# ML estimates for real and hypothetical materials (not calculations)

| Crystal | Functional | Remark | Electron Schottky barrier [eV] |
|---|---|---|---|
| tetragonal W2B(101) on cubic CdTe(110) | ML-r2SCAN+rVV10 with HSE06 band edges | this method failed a lab check | 0.1 |